Q: What does ML-r²SCAN give for the (110) KTlW$_{2}$O$_{8}$ surface (#31)?
A: The surface energy is 0.50 J/m².

Q: What does ML-HSE06 + spin-orbit coupling give for the In$_{0.75}$Al$_{0.25}$As$_{0.875}$Sb$_{0.125}$/In$_{0.375}$Al$_{0.625}$As$_{0.875}$Sb$_{0.125}$ heterojunction grown on GaAs(001) (remark: this method failed a lab check)?
A: The VBO (In$_{0.75}$Al$_{0.25}$As$_{0.875}$Sb$_{0.125}$ − In$_{0.375}$Al$_{0.625}$As$_{0.875}$Sb$_{0.125}$) is 0.28 eV.

Task: estimate the ML-r²SCAN result for a crystalline HfZrC$_{2}$/Al$_{2}$O$_{3}$ stack (remark: a learned potential made the glass; this method failed a lab check).
Answer: effective work function 4.47 eV

Task: estimate the ML-r2SCANh result for ScCuSn$_{3}$Ge$_{6}$S$_{20}$ (#62) (remark: without LO-TO splitting).
Answer: highest optical phonon frequency at Γ 452 cm⁻¹

Task: estimate the ML-r2SCAN+rVV10 result for Rb$_{2}$SnCl$_{6}$(110) (Fm-3m) deposited on BaTiO$_{3}$(100) (P4mm) (remark: this method failed a lab check).
Answer: work of separation per unit area 0.36 J/m²

Task: estimate the ML-r2SCAN+rVV10 with HSE06 band edges result for PrCrO$_{3}$(110) (Pnma) deposited on SrMg$_{2}$N$_{2}$(0001) (P-3m1) (remark: 4f levels left out).
Answer: VBO (PrCrO$_{3}$ − SrMg$_{2}$N$_{2}$) -1.60 eV

Task: estimate the ML-r²SCAN result for neutral V$_{\mathrm{Sn}}$ in ZrSn$_{2}$ (#180) (Sn-rich chemical potentials).
Answer: defect formation energy 1.83 eV

Q: What does ML-r²SCAN give for the (110) Ga$_{4}$V$_{2}$O$_{11}$ surface (#198) (from the bulk band edges)?
A: The IP is 8.97 eV.